ML-HSE06 hybrid DFT predicts that Te vacancy in LaScTe3 in Cmcm (remark: further charges may be stable) has an ε(+1/0) − Ev of 0.4 eV.
an ML model of a dielectric-dependent hybrid+SOC predicts that the junction between Sr₀.₅Pb₀.₅SnO₃ and PbSn₀.₅Ti₀.₅O₃ on a (001) SrSnO₃ substrate (remark: this method failed a lab check) has a barrier height for holes going from Sr₀.₅Pb₀.₅SnO₃ to PbSn₀.₅Ti₀.₅O₃ of -0.3 eV.
ML-r²SCAN+rVV10 gives Cmcm Nb₂B₃(111) deposited on Cmc2₁ Bi₂GeO₅(100) (remark: this method failed a lab check) a separation work of 2.4 J/m2.
ML-r2SCAN meta-GGA gives Ru at infinite dilution in Mn in I4̄3m, no. 217 an enthalpy of solution from the pure element of -0.7 eV.
ML-r²SCAN+rVV10 predicts that Pnma LaYO₃(100) deposited on Cmcm Pd₃S(110) (remark: this method failed a lab check) has a separation work of 1.5 J/m2.
ML-r²SCAN+U and HSE06 gives MoTiNiO₆ in P1̄, no. 2 a static k value of 24.
ML-r2SCAN meta-GGA predicts that the (0001) surface of Cs2Sc(HPO3)2F in P-3m1 (from the bulk band edges) has an ionization energy of 5.6 eV.
ML-r²SCAN with HSE06 band edges predicts that P-site C in CdP₄ in P2₁/c, no. 14 (in the growth environment that most promotes this defect) (remark: further charges may be stable) has an energy of defect formation with the Fermi level at the gap centre of 1.5 eV.
an ML model of a dielectric-dependent hybrid+SOC predicts that PbZr0.25Ge0.75O3/SrHfO3 on AgTaO3(001) (remark: this method failed a lab check) has a barrier height for electrons going from PbZr₀.₂₅Ge₀.₇₅O₃ to SrHfO₃ of 2.1 eV.
ML-r2SCAN meta-GGA predicts that the (20-1) surface of Hf3NiGe3 in C2/m has an adsorption energy of OH calculated with the r²SCAN functional of -1.9 eV.
ML-r2SCAN meta-GGA predicts that amorphous Hf59W23La18 oxide (remark: a learned potential made the glass) has a low-frequency dielectric constant of 18.
ML-r²SCAN+rVV10 predicts that C12H12Cl2N2Zn in P21/m has an electron effective mass of 6 m₀.
ML-r2SCAN meta-GGA predicts that the (010) surface of In2Pd2O5 in P-1 has an ionization energy of 5.1 eV.
ML-r²SCAN+rVV10 predicts that NiTe₂/single-layer MoSSe (S side down) has a rigid work of separation of 0.3 J/m2.
ML-r2SCAN meta-GGA gives Be₂Fe₃ in R3̄c, no. 167 a bulk elastic modulus of 159 GPa.
ML-r2SCAN meta-GGA gives Mg3Sn4Al in I4/mmm a formation enthalpy of 0.0 eV per atom.